| compound | symmetry | system | functional | remark | result |
|---|---|---|---|---|---|
| junction between PbSn0.5Ti0.5O3 and KNbO3 grown on Sr0.5Pb0.5Zr0.5Hf0.5O3(001) | - | - | an ML model of a dielectric-dependent hybrid + spin-orbit coupling | this method failed a lab check | VBO (PbSn0.5Ti0.5O3 relative to KNbO3) 0.41 eV |
| ScAg on GaN(0001) | - | - | ML-r2SCAN with HSE06 band edges | this method failed a lab check | E_c − E_F at the interface 0.91 eV |
| C15H16N2OS | P21 | - | ML-r2SCAN+rVV10 | - | m_h* 9.3 m_0 |
| trigonal TiSe2(0001)/orthorhombic Si2CN4(100) Schottky contact | - | - | ML-r2SCAN+rVV10 with HSE06 band edges | this method failed a lab check | E_c − E_F at the interface 3.91 eV |
| Sr4NiFe5O15 | P4/m | - | ML-r2SCAN+U | - | formation energy per atom -2.07 eV/atom |
| tetragonal CdSiAs2(101)/orthorhombic Y3TaO7(100) heterojunction | - | - | ML-r2SCAN+rVV10 with HSE06 band edges | - | VBO (CdSiAs2 relative to Y3TaO7) 2.36 eV |
| Lu4GeC2 | R-3m | Ge and Lu on each other's sites, charge: 0 | ML-r²SCAN | - | site-exchange energy for two neighboring atoms 5.39 eV |
| Ag2MgGeS4 | Pc | - | ML-HSE | - | predicted energy band gap 2.57 eV |
| GePt2Zn | Cmmm | - | ML-r²SCAN | - | predicted energy band gap 0.00 eV |
| V3Rh2Pt3(1 0 0) surface | Immm | - | ML-r²SCAN | - | electron work function 4.59 eV |
| Cu2Si | Pnma | - | ML-r2SCAN, quasi-harmonic to first order | - | direction-averaged linear expansion coefficient α_L(300 K) computed with the r2SCAN functional 17.2 ppm/K |
| hexagonal Mg(10-11) covered by rock-salt TmN(100) | - | - | ML-r2SCAN+rVV10 | this method failed a lab check | work of separation 1.16 J m-2 |